Learned estimates of DFT results (not calculations).

ML-r2SCAN with HSE06 band edges run on PtBi/GaN (000-1) interface (remark: this method failed a lab check) finished: Schottky barrier Φ_n = 2.11 eV
ML-r2SCAN with HSE06 band edges run on Zr3Au/3C-SiC (001) interface (remark: this method failed a lab check) finished: Schottky barrier Φ_n = 0.30 eV